2H delafossite silver aluminate, Al-site Nb (NbAl) / ML-r²SCAN with HSE06 band edges (remark: further charges may be stable) / (+1/0) thermodynamic transition level above the valence band edge 2.26 eV
Ni3MnMg2 (P63/mmc, #194) / ML-r²SCAN / plasma frequency 4.03 eV
CaSr2AsCl3 (P4/mmm, #123) / ML-r²SCAN+rVV10 / electron effective mass 0.48 m_0
a-HfO2/W3Hf interface / ML-r²SCAN (remark: a learned potential made the glass; this method failed a lab check) / effective gate work function φm,eff 3.67 eV